ML-r2SCAN+rVV10 predicts that bilayer MgCl2O3I2 (remark: this method failed a lab check) has a work of adhesion (Wad) of 0.29 J/m^2. ML-r2SCAN gives ZnNi3B2 (space group C2/m) a formation energy of -0.3 eV/atom. ML-r2SCAN with hybrid band edges predicts that Ta0.7Dy0.3O2.2 deposited on InGaP2 (remark: a learned potential made the glass; this method failed a lab check; 4f levels left out) has a conduction band step from InGaP2 to Ta0.7Dy0.3O2.2 of 1.5 eV. ML-r2SCAN with hybrid band edges predicts that amorphous La0.7In0.3O1.5 on GaN (remark: a learned potential made the glass; this method failed a lab check) has a conduction band step from GaN to La0.7In0.3O1.5 of 0.5 eV. ML-HSE06 + SOC predicts that the Al0.8125Ga0.1875P/GaAs0.4375Sb0.5625 heterojunction, strained to AlAs (001) (remark: this method failed a lab check) has a conduction band step from Al0.8125Ga0.1875P to GaAs0.4375Sb0.5625 of 0.4 eV. ML-HSE06 on a learned potential's paths predicts that vacancy-mediated Ag self-diffusion in YbMgAg2F7 (space group Imm2) (ion charge: 1, path: the easiest) has a migration barrier of 0.2 eV. ML-r2SCAN+rVV10 predicts that a (011)-oriented surface of C5H7NO (space group P21/c) has a valence band maximum below the vacuum level of 5.3 eV. ML-r2SCAN+rVV10 gives Sn3ZrRb6Cs2Te12 (space group I4/mmm) a hole effective mass of 1.3 m_0. ML-r2SCAN+rVV10 gives melt-quenched amorphous HfAsSbTe (atomic ratio Hf:As:Sb:Te = 34:10:12:44) (remark: a learned potential made the glass) a gravimetric density of 8.1 g/cc. ML-r2SCAN on a learned potential's paths gives interstitial Ge diffusion in CoYGe3 (space group Cmmm) (path: the easiest) a migration barrier of 0.4 eV. ML-r2SCAN+U gives RuTlAs4O12 (space group P21) an electron effective mass of 14 m_0. ML-r2SCAN+rVV10 predicts that Mn2LiTe4 (space group Fd-3m) has a Drude plasma frequency of 2.5 eV. ML-HSE06 + SOC predicts that AlAs0.875P0.125/In0.875Ga0.125P on GaP0.375Sb0.625(001) (remark: this method failed a lab check) has a valence band step from In0.875Ga0.125P to AlAs0.875P0.125 of 0.0 eV. ML-RPBE predicts that a (112)-oriented surface of CoMnGe2 (space group Pmmm) has an energy of sulfur adsorption with the revised Perdew–Burke–Ernzerhof (RPBE) functional of -1.0 eV. ML-r2SCAN with HSE06 band edges predicts that LaTe on AlGaN2(000-1) (remark: this method failed a lab check) has an electron barrier height of 2.2 eV. ML-PBEsol gives IrV4C2 (space group Cmcm) a shear modulus of elasticity of 132 GPa. ML-r2SCAN predicts that Au3Ca on amorphous Al2O3 (remark: a learned potential made the glass; this method failed a lab check) has an effective gate work function φm,eff of 3.8 eV. ML-HSE06 + SOC predicts that the AlAs0.0625Sb0.9375/InAs heterojunction, strained to In0.875Al0.125As (001) (remark: this method failed a lab check) has a valence band step from InAs to AlAs0.0625Sb0.9375 of 0.2 eV. ML-HSE06 with spin-orbit coupling where it matters, over all directions predicts that Sr4In6O13 (space group Iba2) has an electron effective mass of 0.3 m_0. ML-HSE06 gives Hf4In9CuIr2Pt5 (space group Cc) an estimated Eg of 0.0 eV. ML-r2SCAN+U+rVV10 and HSE06 predicts that TiMgLi2O4 (space group C2/m) has a high-frequency relative permittivity of 3.9. ML-r2SCAN predicts that a (01-12)-oriented surface of Nb6P7 (space group R-3m) has a WF of 4.5 eV. ML-r2SCAN+rVV10 with HSE06 band edges gives Fm-3m Be2C (111) contacted by Fd-3m ZrW2 (111), lattice match 2 (remark: this method failed a lab check) an electron barrier height of 1.0 eV. ML-r2SCAN predicts that Y3Os on a SiO2 substrate (remark: a learned potential made the glass; this method failed a lab check) has an effective gate work function φm,eff of 3.1 eV.